Surrogate-model predictions for materials that may not exist (not calculations).

hexagonal ZnS(101̄0) [4H polytype] with a tetragonal SnF₄(001) overlayer
functional: ML-r2SCAN+rVV10 with HSE06 band edges
valence offset (film less substrate): -4.86 eV

tetragonal CuGaSe₂(101) with a cubic BaZrO₃(100) overlayer
functional: ML-r2SCAN+rVV10 with HSE06 band edges
valence offset (film less substrate): -1.70 eV

cubic GaAs(100) with an orthorhombic Y₃TaO₇(010) overlayer
functional: ML-r2SCAN+rVV10 with HSE06 band edges
valence offset (film less substrate): -2.88 eV

rhombohedral Ga₂O₃(0001) with a cubic K₂SiF₆(111) overlayer
functional: ML-r2SCAN+rVV10 with HSE06 band edges
valence offset (film less substrate): -3.18 eV

R-3c LaAlO3(01-12) on Fm-3m MgSe(100)
functional: ML-r2SCAN+rVV10 with HSE06 band edges
valence offset (film less substrate): -1.81 eV

R-3m RbHoO2(10-14) on Fm-3m HoN(100)
functional: ML-r2SCAN+rVV10 with HSE06 band edges
remark: 4f levels left out
valence offset (film less substrate): -2.60 eV

hexagonal GaS(0001) with a tetragonal Ag₂BaGeS₄(110) overlayer
functional: ML-r2SCAN+rVV10 with HSE06 band edges
valence offset (film less substrate): 1.59 eV

Pnma Na2S5(110) on I-42d CuGaSe2(101)
functional: ML-r2SCAN+rVV10 with HSE06 band edges
valence offset (film less substrate): -0.80 eV

trigonal La₂O₃(0001) with a tetragonal Ca₂ZnN₂(001) overlayer
functional: ML-r2SCAN+rVV10 with HSE06 band edges
valence offset (film less substrate): 2.60 eV

rhombohedral InGaZnO₄(112̄0) with a tetragonal Ba₄As₂O(101) overlayer
functional: ML-r2SCAN+rVV10 with HSE06 band edges
valence offset (film less substrate): 2.57 eV

monoclinic Cu₂SiSe₃(010) with a cubic BeS(110) overlayer
functional: ML-r2SCAN+rVV10 with HSE06 band edges
valence offset (film less substrate): -2.04 eV

tetragonal HgCdTe₂(001) [zincblende (100)] with a tetragonal BaWO₄(001) overlayer
functional: ML-r2SCAN+rVV10 with HSE06 band edges
valence offset (film less substrate): -3.19 eV

rhombohedral Ga₂O₃(0001) with a cubic CaF₂(110) overlayer
functional: ML-r2SCAN+rVV10 with HSE06 band edges
valence offset (film less substrate): -2.14 eV

I-42d ZnGeP2(110) on Pbam Bi2Al4O9(001)
functional: ML-r2SCAN+rVV10 with HSE06 band edges
valence offset (film less substrate): 1.92 eV

cubic InP(100) with a tetragonal ZrO₂(001) overlayer
functional: ML-r2SCAN+rVV10 with HSE06 band edges
valence offset (film less substrate): -3.69 eV

I41/amd TiO2(112) on R-3 YI3(0001)
functional: ML-r2SCAN+rVV10 with HSE06 band edges
valence offset (film less substrate): -1.92 eV